Machine-learning estimates, not calculations

estimated r2SCAN run on aluminum oxide (R-3c), vacancy-mediated phosphorus diffusion on the oxygen sublattice, corundum, -1 charge state finished: migration barrier = 4.88 eV